Machine-learning estimates, not calculations

{"formula": "TiRe (111) (Pm-3m)/MoO2 (010) (P2_1/c)", "xc": "ML-r2SCAN+rVV10", "work of interfacial separation [J/m^2]": 2.95}
{"formula": "Zn (0001) (P6_3/mmc)/SrMg2As2 (0001) (P-3m1)", "xc": "ML-r2SCAN+rVV10", "remark": "this method failed a lab check: work of separation", "work of interfacial separation [J/m^2]": 1.12}
{"formula": "Mo3Ge (110) (Pm-3n)/Sc5Si3 (10-10) (P6_3/mcm)", "xc": "ML-r2SCAN+rVV10", "work of interfacial separation [J/m^2]": 4.2}
{"formula": "LaCuO3 (01-12) (R-3c)/Nb2AlC (0001) (P6_3/mmc)", "xc": "ML-r2SCAN+rVV10", "work of interfacial separation [J/m^2]": 6.97}